Estimated by a model fitted to DFT

We ran ML-estimated HSE06 on Pt substituting for Si paired with one Pd atom in place of a host Si atom at nearest-neighbour distance in diamond cubic Si (remark: shallow levels aren't counted) and found that its CBM-referenced depth of ε(0/-1) is 0.31 eV.
When substitutional As on the Ga site and the Be_Ga substitutional defect on neighbouring sites in zinc-blende GaAs (F-43m) is calculated with estimated HSE06 (remark: shallow levels aren't counted), the +1/0 level below the conduction band minimum is 0.64 eV.
We ran surrogate HSE06 on the Ag_Hf-Na_i complex in ferroelectric orthorhombic HfO2 (remark: shallow levels aren't counted) and found that its charge transition level (+2/+1) below the conduction band minimum is 5.69 eV.
When a complex of selenium substituting for oxygen and an extra, interstitial chlorine atom in α-Al2O3 is calculated with ML-HSE06 (remark: shallow levels aren't counted), the ε(+2/+1) measured down from the conduction band edge is 6.58 eV.